Estimated by a model fitted to DFT

Pm-3m LaSn3(111) on Pm-3m MgAg(111) by ML-predicted r2SCAN+rVV10 => work of separation (WoS) 1.63 J/m^2